Crystal & Space group & Theory & Splitting between the lowest and second-lowest conduction bands [eV] \\
\hline
C₆I₂F₄ & P2₁/c, #14 & ML-r2SCAN+rVV10 & 0.08 \\
Rb₅CuO₃ & Immm, #71 & ML-r2SCAN+rVV10 & 1.04 \\
Li₂SiSn₁₀HgSe₁₂ & P1, #1 & ML-r2SCAN+rVV10 & 0.32 \\
ordered Mg₀.₅Zn₀.₅S & R3m, #160 & ML-r²SCAN & 1.37 \\
K₂SI₅Br & P6/mmm, #191 & ML-r2SCAN+rVV10 & 0.69 \\
Na₄SrP₂ & P6₃/mmc, #194 & ML-r2SCAN+rVV10 & 0.94 \\
CsKBeF₄ & P2₁/m, #11 & ML-r²SCAN & 1.46 \\
BaTlTe₂F & P4/nmm, #129 & ML-r2SCAN+rVV10 & 0.15 \\